| compound | theory | valence band offset ΔE_v (positive if lower in the substrate) [eV] |
|---|---|---|
| Pm-3m CsBr(110) grown on R-3m AgScO2(01-12) | ML-r²SCAN+rVV10 with HSE06 band edges | -1.01 |